ML-r2SCAN+rVV10 predicts that amorphous Ca₀.₆₉B₀.₂₈Ti₀.₀₃O₀.₈₃₆N₀.₂₂₂ (remark: a learned potential made the glass) has a material density of 2.83 g/cc.

ML-r2SCAN+rVV10 gives amorphous Al₀.₅₈Ge₀.₄₂O₀.₇₆₈N₀.₆₂₈ (remark: a learned potential made the glass) a material density of 3.91 g/cc.